Properties predicted by machine learning for materials that may not exist:

Pd3Sb2 in Cmcm, (001) surface by ML-r²SCAN -> meta-GGA (r2SCAN) adsorption energy for *H 0.0 eV
Y2MnCoSi2C in #8 by ML-r²SCAN -> bulk modulus K 113 GPa
amorphous Si64B13Na13W10 oxide by ML-r2SCAN with HSE06's shift (remark: a learned potential made the glass; this method failed a lab check) -> predicted optical band gap E_g from the Tauc plot 5.0 eV
Rh5Ga3 in Cmmm by ML-r²SCAN -> bulk modulus K 220 GPa